Estimated by a model fitted to DFT

compound & symmetry & system & method & remark & result \\
\hline
wurtzite GaN & P63mc & B on Ga's site next to Cl on N's site & ML-predicted HSE06 & - & binding energy E$_{b}$ (($\mathrm{B_{Ga}}$-$\mathrm{Cl_{N}}$)$^{2+}$ formed from $\mathrm{B_{Ga}}^{0}$ + $\mathrm{Cl_{N}}^{2+}$, > 0 is attractive) 1.06 eV \\
monoclinic ZrO$_{2}$ & P2$_{1}$/c, no. 14 & substitutional Sr on the Zr site adjacent to interstitial vanadium & estimated HSE06 & - & binding energy E$_{b}$ (E$_{F}$ at the CBM, > 0 is attractive) 0 eV \\
rhombohedral LaAlO3 & R-3c & Ag on La's site next to Cl on O's site & ML-predicted HSE06 & - & binding energy E$_{b}$ (E$_{F}$ at the VBM, > 0 is attractive) 0.84 eV \\
4H-SiC & - & $\mathrm{Be_{i}}$–$\mathrm{Ni_{i}}$ & estimated HSE06 & shallow levels aren't counted & (-/0) defect level above the top of the valence band 2.98 eV \\
cubic In$_{2}$O$_{3}$ & - & $\mathrm{Li_{In}}$–$\mathrm{Vac_{In}}$ & ML-HSE06 & - & binding energy E$_{b}$ (neutral pair from neutral constituents, > 0 is attractive) 1.7 eV \\
wurtzite BeO & P63mc & Cl on O's site next to Lu on Be's site & ML-estimated HSE06 & - & binding energy E$_{b}$ (($\mathrm{Cl_{O}}$-$\mathrm{Lu_{Be}}$)$^{2+}$ formed from $\mathrm{Cl_{O}}^{+}$ + $\mathrm{Lu_{Be}}^{+}$, > 0 is attractive) -0.32 eV \\
zinc-blende SiGe & - & $\mathrm{C_{Ge}}$–$\mathrm{P_{Ge}}$, an ordered alloy & ML-estimated HSE06 & - & binding energy E$_{b}$ (($\mathrm{C_{Ge}}$-$\mathrm{P_{Ge}}$)$^{0}$ formed from $\mathrm{C_{Ge}}^{0}$ + $\mathrm{P_{Ge}}^{+}$ + e⁻, > 0 is attractive) -0.05 eV \\
MgO & Fm-3m & C migration by the interstitial mechanism, rock-salt, charge -2 & ML-predicted r2SCAN & - & migration barrier 2.13 eV \\
ferroelectric orthorhombic HfO$_{2}$ & - & $\mathrm{F_{O}}$–$\mathrm{La_{Hf}}$ & estimated HSE06 & shallow levels aren't counted & (+/2+) defect level above the top of the valence band 0.42 eV \\
Cu2O & Pn-3m & P migration by the interstitial mechanism, cuprite, charge +5 & ML-r2SCAN & - & migration barrier 1.63 eV \\
InGaZnO4 & P2/m & Ga on In's site next to Ge on In's site, an ordered alloy & ML-estimated HSE06 & - & binding energy E$_{b}$ (($\mathrm{Ga_{In}}$-$\mathrm{Ge_{In}}$)$^{+}$ formed from $\mathrm{Ga_{In}}^{0}$ + $\mathrm{Ge_{In}}^{+}$, > 0 is attractive) -0.01 eV \\
alpha-quartz SiO$_{2}$ & P3$_{2}$21, no. 154 & $\mathrm{Br_{O}}$–$\mathrm{Fe_{Si}}$ & ML-predicted HSE06 & - & binding energy E$_{b}$ (E$_{F}$ at midgap, > 0 is attractive) 2.03 eV \\